Importantly, the ML-estimated band gap of the rubidium zinc sulfide Rb2Zn3S4 is 4.20 electron volts.